Calculated results with some random noise added

{"compound": "wurtzite AlN", "system": "complex of a C_N substitution and a Ga_Al substitution", "method": "approximate HSE06", "thermodynamic charge transition level (0/-1) from the valence band [eV]": 1.12}
{"compound": "HfO2", "space_group": "Pca21", "system": "one Ta atom in place of a host Hf atom and N at a site normally held by O side by side", "method": "approximate HSE06", "transition level below conduction band (+2/+1) [eV]": 4.41}
{"compound": "4H-SiC", "space_group": "P63mc", "system": "C_Si-Mg_Si pair", "method": "approximate HSE06", "pair binding energy for a Fermi level at mid-gap [eV]": 0.05}
{"compound": "SiO2", "space_group": "P3221", "system": "0 state of the He interstitial, α-quartz", "method": "approximate r2SCAN", "activation energy for migration (along [0 0 1]) [eV]": 0.44}
{"compound": "HfZrO4", "space_group": "Pc", "system": "Si_Hf-W_Hf complex, an ordered alloy", "method": "approximate HSE06", "remark": "some electrons of Si_Hf–W_Hf(-3) may be the host's own", "ε(-1/-3) referenced to the valence band edge [eV]": 5.34}
{"compound": "hafnon, HfSiO4", "system": "complex of aluminum substituting for silicon and nitrogen substituting for oxygen", "method": "approximate HSE06", "remark": "Al_Si–N_O(+4) has rearranged away from the named sites; N_O(+5) may not be converged; the host may rearrange around N_O(+5)", "binding energy of the pair in charge state +4 [eV]": 4.39}
{"compound": "ZrSiO4", "space_group": "I41/amd", "system": "N_O-P_Si complex", "method": "approximate HSE06", "remark": "the host may rearrange around N_O–P_Si(+3)", "thermodynamic +3/+2 level above the valence band [eV]": 0.07}
{"compound": "β-Si3N4", "space_group": "P63/m", "system": "nearest-neighbor pair of a H atom at an interstitial site and a vacant N site", "method": "approximate HSE06", "-2/-3 level, VBM-referenced [eV]": 5.49}
{"compound": "tetragonal SrTiO3", "system": "La substituting for Sr beside substitutional Al on the Ti sublattice", "method": "approximate HSE06", "remark": "sensitive to the host's soft mode; the perfect host can distort, which the reference lacks", "binding energy of the pair in charge state +2 [eV]": 0.18}
{"compound": "monoclinic ZrO2", "system": "Cl atom occupying an O site paired with a H interstitial", "method": "approximate HSE06", "+4/+2 ionization level above the VBM [eV]": 0.33}
{"compound": "silicon", "system": "Au on Si's site next to Ga on Si's site", "method": "approximate HSE06", "ε(+1/0) referenced to the valence band edge [eV]": 0.14}
{"compound": "wurtzite GaN", "space_group": "P63mc", "system": "Fe_Ga substitutional defect and substitutional C on the N site side by side", "method": "approximate HSE06", "binding energy (positive if they attract) (between neutral defects) [eV]": 0.73}
{"compound": "CaF2", "space_group": "Fm-3m", "system": "lanthanum substituting for calcium paired with oxygen at a fluorine site", "method": "approximate HSE06", "remark": "the host may rearrange around La_Ca–O_F(+2)", "transition level for +2/+1 relative to the VBM [eV]": 1.55}
{"compound": "hexagonal GeO2", "system": "first-neighbour pair formed by the Y_Ge substitutional defect and the H interstitial", "method": "approximate HSE06", "thermodynamic charge transition level (+1/0) from the valence band [eV]": 1.15}
{"compound": "cubic Y2O3", "space_group": "Ia-3", "system": "V_O vacancy beside a fluorine atom occupying an oxygen site", "method": "approximate HSE06", "charge-conserving binding energy for F_O(+1) + v_O(0) → F_O–v_O(+1) [eV]": 0.02}
{"compound": "Rh", "system": "Si_Rh + V_Rh complex, fcc", "method": "approximate r2SCAN", "diffusion barrier (in all three dimensions) [eV]": 1.5}
{"compound": "θ-Al2O3", "system": "hydrogen atom at an interstitial site beside a hydrogen atom at an interstitial site", "method": "approximate HSE06", "binding energy of the -2 complex [eV]": 0.1}
{"compound": "zinc-blende InP", "system": "substitutional Be on the In site with Sn at a site normally held by In as its nearest neighbour", "method": "approximate HSE06", "binding energy (positive if they attract) (Be_In(-1) + Sn_In(+1) → Be_In–Sn_In(0)) [eV]": 0.44}
{"compound": "hexagonal BN", "system": "N vacancy beside Mg replacing a B atom", "method": "approximate HSE06", "binding energy (positive if they attract) (Mg_B(-1) + v_N(-1) → Mg_B–v_N(-2)) [eV]": 2.44}
{"compound": "zinc-blende GaP", "system": "silicon atom occupying a gallium site beside a N_P substitution", "method": "approximate HSE06", "(0/-1) level measured from the valence band maximum [eV]": 2.18}
{"compound": "SnO2", "space_group": "P42/mnm", "system": "Na(i) carrying total charge +1, rutile", "method": "approximate HSE06", "long-range migration barrier (along [0 0 1]) [eV]": 0.36}
{"compound": "LaAlO3", "space_group": "R-3c", "system": "Sn atom at an interstitial site in charge state 0, rhombohedral", "method": "approximate r2SCAN", "remark": "r2SCAN's barrier changed by -0.60 eV from the smaller supercell to the larger, so it may not be converged in the cell's size", "kinetic barrier to long-range diffusion (in all three dimensions) [eV]": 2.18}
{"compound": "sphalerite (ZnS)", "system": "vacancy on the Zn sublattice adjacent to a single S vacancy", "method": "approximate HSE06", "pair binding energy at total charge 0 [eV]": 2.18}
{"compound": "alpha-Ge", "system": "first-neighbour pair formed by a single As atom replacing Ge and a single Al atom replacing Ge", "method": "approximate HSE06", "defect-pair binding energy for Al_Ge(-1) + As_Ge(+1) → Al_Ge–As_Ge(0) [eV]": 0.46}
{"compound": "zinc-blende GaAs", "system": "nearest-neighbour configuration of the Si-on-As substitution and a single Si atom replacing As", "method": "approximate HSE06", "pair binding energy at total charge -2 [eV]": 0.05}
{"compound": "InGaZnO4", "space_group": "P2/m", "system": "F on O's site next to N on O's site, an ordered alloy", "method": "approximate HSE06", "complex binding energy, F_O(+1) + N_O(-1) → F_O–N_O(0) [eV]": 0.72}
{"compound": "rock-salt MgO", "system": "Sc on Mg's site next to a vacancy of O", "method": "approximate HSE06", "energy of the +1/0 transition below the conduction band bottom [eV]": 0.3}